| Crystal | Symmetry | Case | Theory | Remark | Result |
|---|---|---|---|---|---|
| LiSnAsTe | I212121, orthorhombic | neutral missing Li atom (VLi), Li-rich | ML-r2SCAN+rVV10 | - | formation energy 2.40 eV |
| amorphous Si59B21Al20 oxide | - | - | ML-DFT-r2SCAN | a learned potential made the glass | static dielectric constant 4.19 |
| ordered LiTa0.125Nb0.875O3(3-1-21) surface | R3, rhombohedral | - | ML-DFT-r2SCAN | - | ionization potential 7.28 eV |
| Zr2Pd2Ag | P4/mbm | - | ML-DFT-r2SCAN | - | bulk modulus 141 GPa |